Surrogate-model predictions

| compound | theory | remark | ideal work of separation [J m⁻²] |
|---|---|---|---|
| Pm-3m ErMg(100) on P-31c Ti6O(0001) | ML-predicted r2SCAN+rVV10 | - | 3 |
| cubic CoSi (100)/cubic FeNi3 (111) stack | ML-predicted r2SCAN+rVV10 | - | 4.1 |
| tetragonal ZrSiSe (001)/cubic LaMg (100) stack | ML-predicted r2SCAN+rVV10 | - | 1.6 |
| tetragonal V3B2 (110)/tetragonal CsN3 (110) stack | ML-predicted r2SCAN+rVV10 | this method failed a lab check: work of separation | 0.4 |
| I4/mmm ZrH2(101) on Pm-3n Nb3Ge(110) | ML-predicted r2SCAN+rVV10 | - | 2.8 |
| cubic HfW2 (110)/tetragonal Hf5Te4 (100) stack | ML-predicted r2SCAN+rVV10 | - | 2.2 |
| Pnma Ir3Si4(100) on I4/mmm BaO2(001) | ML-predicted r2SCAN+rVV10 | this method failed a lab check: work of separation | 2.6 |
| rutile-type RuO2 (101)/hexagonal SrAg5 (10-10) stack | ML-predicted r2SCAN+rVV10 | - | 2.3 |